Learned estimates of DFT results for known or invented materials (not simulated directly)

[ML-r2SCAN+rVV10] rhombohedral NaPa3O8(01-15) slab in R-3m: ionization potential = 6.5 eV
[ML-r2SCAN] tetragonal TaGe2PO9(100) slab in I-4: ionization potential = 8.3 eV
[ML-r2SCAN+U] monoclinic NiZnSc2O6(111) slab in P2_1/c: ionization potential = 6.6 eV
[ML-r2SCAN+rVV10] hexagonal KTaMo2Se6(30-32) slab in P-62m: ionization potential = 4.4 eV
[ML-r2SCAN] orthorhombic C3GeO8(100) slab in Cmmm: ionization potential = 8.4 eV
[ML-r2SCAN+rVV10] orthorhombic K3VSe4(010) slab in P2_12_12_1: ionization potential = 4.3 eV
[ML-r2SCAN] BeZnMo2N4 in P-3m1, (0001) surface: ionization potential = 4.0 eV
[ML-r2SCAN] triclinic BaCaLaSbO6(10-2) slab in P-1: ionization potential = 4.7 eV
[ML-r2SCAN] trigonal ZrO2 (zirconium(IV) oxide) in P-3m1, (0001) surface plane: ionization potential = 8.6 eV
[ML-r2SCAN] tetragonal CaZn2Te3(112) slab in P-4c2: ionization potential = 5.4 eV
[ML-r2SCAN] BaCa2O3 in Fddd, (013) surface: ionization potential = 3.6 eV
[ML-r2SCAN] orthorhombic Be3MoN4(010) slab in Pmn2_1: ionization potential = 6.2 eV
[ML-r2SCAN+rVV10] orthorhombic Mg4Be12Al2Te3As2Se13(210) slab in Pnma: ionization potential = 5.8 eV
[ML-r2SCAN+D4] Sc4U3AlPb7S22 in P-1, (110) surface: ionization potential = 5.1 eV
[ML-r2SCAN] trigonal AgRuTeO6(2-1-12) slab in P-31c: ionization potential = 6.2 eV
[ML-r2SCAN+rVV10] Mg2HgSe2 in P3c1, (10-12) surface: ionization potential = 5.3 eV